Approximate values: calculated results with some random noise added.

Property: p-type Schottky barrier; system: I4/mmm In(110) on C2/m Y2Si2O7(110) (remark: this method failed a lab check: a barrier's change between two metals on one substrate); approximate r2SCAN+rVV10 with HSE06 band edges value: about 3.97 eV.
System: diffusion of the Mg_Pt-Vac_Pt complex in Pt; functional: approximate r2SCAN meta-GGA; single-vacancy formation energy: 0.3 eV.
Going by approximate r2SCAN meta-GGA, the ΔE_seg (deepest site) for Pt with S in solid solution (850 K) should be -1.7 eV.
Approximate r2SCAN+rVV10 with HSE06 band edges band offset CBM(top layer) − CBM(bottom layer) for WSe2 on Cu2WS4: 0.23 eV.
We report the approximate HSE06 hybrid DFT binding energy of the complex for neutral pair from neutral constituents (positive = bound) for Li on Zn's site next to a vacancy of O in InGaZnO4 (P2/m, an ordered alloy) as about 2.41 eV.
For a complex of interstitial oxygen and a silicon-on-yttrium substitution in cubic O₃Y₂, the approximate HSE06 hybrid DFT metastable double donor level (+2/+1) above E_v is 0.78 eV.
The n-type Schottky barrier for a film of Pm3̄m TaIr₃(100) on I4/mmm Ba₂ZrO₄(001) (remark: this method failed a lab check: a barrier's change between two metals on one substrate), according to approximate r2SCAN+rVV10 with HSE06 band edges, is about -0.1 eV.
Q: What is the approximate r2SCAN meta-GGA segregation energy from bulk Ge for interstitial H at the Si₀.₅Ge₀.₅/Ge(001) interface (1.55×10¹⁴ cm⁻²) (remark: the alloy is an ordered stand-in)? A: about -0.2 eV.
Applied to Fᵢ diffusion in HfO₄Si (I4₁/amd, zircon-type, 1- charge state), approximate HSE06 hybrid DFT gives the barrier to migration in the [0 0 1] direction as about 0.00 eV.
Approximate HSE06 hybrid DFT | a complex of a gallium vacancy defect and a germanium-on-gallium substitution in beta-Ga₂O₃ (remark: the host may rearrange around v_Ga(-2); v_Ga can rearrange into a lower defect) | binding energy of the complex for Fermi energy at mid-gap (positive = bound) | about 1.8 eV
The approximate r2SCAN+rVV10 with HSE06 band edges band offset VBM(bottom layer) − VBM(top layer) for monolayer ScOBr stacked on monolayer SnSe₂ (remark: this method failed a lab check: barrier for holes) is 2.0 eV.
